In₆NbO₈ (space group F222); ML-r2SCAN+U; mass per unit volume: 5.98 g/cm^3